Estimates, from a fitted model

# ML-estimated band gap [eV]; ML-estimated thermal conductivity κ [W/(cm K)]; ML-estimated formation enthalpy [eV/atom]
MgCu$_{2}$GeTe$_{4}$, 0.98 0.0247 -0.35
TlPrSrSe$_{3}$, 1.99 0.0090 -1.8
Mg$_{3}$Ge(SbSe$_{4}$)$_{2}$, 1.38 0.0077 -0.76
KSbSe$_{4}$, 1.69 0.0083 -0.52
GaP$_{0.5}$Sb$_{0.5}$, 1.46 0.111 -0.35
Cd$_{0.69}$Cu$_{0.31}$S, 1.57 0.0318 -0.62
Na$_{2}$H$_{3}$Mo$_{3}$N$_{3}$O$_{4}$, 1.78 0.0443 -1.1
Zn$_{1.63}$Sr$_{0.37}$O, 1.44 0.051 -1.4
Ba$_{2}$NCl, 2.01 0.0129 -1.6
Cl2.88CsI0.12Pb, 2.82 0.00370 -1.6
Ga$_{0.88}$In$_{0.12}$As$_{0.113}$Sb$_{0.887}$, 0.60 0.056 -0.21
Sb$_{1.98}$Pt$_{0.02}$Bi$_{2}$PbO$_{9}$, 2.78 0.0166 -1.5
Er$_{2}$WO$_{6}$, 3.86 0.0282 -3.3
CeBSe$_{3}$, 1.88 0.0144 -1.3
AlTl$_{3}$Bi$_{2}$Se$_{6}$, 0.70 0.00370 -0.48
TlGa$_{5}$Se$_{8}$, 2.37 0.0082 -0.75